Surrogate-model predictions for known or invented materials:

* amorphous As93La7 oxide: ML-HSE06 (remark: a learned potential made the glass) predicted bandgap energy with band tails included 4.39 eV